compound & symmetry & case & functional & remark & formation energy with the Fermi level at midgap [eV] \\
\hline
Ca$_{6}$Bi$_{2}$AsP & P2$_{1}$/c & $\mathrm{W_{As}}$, under the most favorable growth conditions for the defect & ML-r2SCAN+rVV10 with HSE06 band edges & further charges may be stable & 3.37 \\